Surrogate-model predictions for real and hypothetical materials (not first-principles results).

| crystal | space group | system | theory | remark | result |
|---|---|---|---|---|---|
| BeSn(BO3)2 | R-3 | Al on Be's site, in the growth that favours it most | ML-r2SCAN with HSE06 band edges | further charges may be stable | E_form (EF at midgap) -0.12 eV |
| β-Al1.25Ga0.75O3/β-In0.25Ga1.75O3 heterojunction, (001) orientation, at the in-plane lattice constant of β-Al1.25Ga0.75O3 | - | - | an ML model of a dielectric-dependent hybrid + SOC | this method failed a lab check | CBO (β-In0.25Ga1.75O3 relative to β-Al1.25Ga0.75O3) -1.47 eV |
| Sc7Ir3 (121) surface | Immm, No. 71 | - | ML-GGA-PBEsol | - | surface energy 1.44 J/m^2 |
| Mg2Co3Rh5O14 | P-1 | - | ML-r2SCAN+U | without LO-TO splitting | ω_max(Γ) 642 cm-1 |
| Ta2Te3(20-1) contact on MgTe2(110) | - | - | ML-r2SCAN+rVV10 with HSE06 band edges | this method failed a lab check | electron injection barrier 1.16 eV |
| dicopper selenide | P43212, No. 96 | fluorine-on-selenium substitution (F_Se) | ML-r2SCAN with HSE06 band edges | further charges may be stable | acceptor ionization energy (-/0) 1.05 eV |
| SrICl | Pnna, No. 52 | - | ML-r²SCAN | without LO-TO splitting | ω_max(Γ) 199 cm-1 |
| Ba3La2MoO9 | P-3m1, No. 164 | - | ML-GW (G0W0 from r2SCAN) | - | estimated bandgap 3.66 eV |
| Ga2GeSe4 | P-3m1 | (10-12) surface | ML-r²SCAN | - | surface energy 0.21 J/m^2 |
| RuAu2 | P4/mmm | - | ML-r2SCAN+rVV10 | - | G 49 GPa |
| Y2Si2ON4 (001) surface | P21, No. 4 | - | ML-GGA-PBEsol | - | surface energy 1.71 J/m^2 |
| Pt2Ga2Sn (21-32) surface | P-3m1, No. 164 | - | ML-r²SCAN | - | work function 4.50 eV |
| Zn2Ga4Cu21Si2Au7 | I4/mmm, No. 139 | - | ML-r²SCAN | - | formation energy per atom -0.06 eV atom⁻¹ |
| CaF2(110) with a CaPtO3(010) overlayer | - | - | ML-r2SCAN+rVV10 with HSE06 band edges | - | VBO (CaPtO3 relative to CaF2) 4.00 eV |
| Sr3Ge4Se | I4/mcm, No. 140 | neutral vacancy on the selenium sublattice (V_Se), under selenium-rich conditions | ML-r2SCAN+rVV10 | - | E_f 4.64 eV |
| YRe on amorphous HfO2 | - | - | ML-r²SCAN | a learned potential made the glass; this method failed a lab check | effective work function (EWF) 3.30 eV |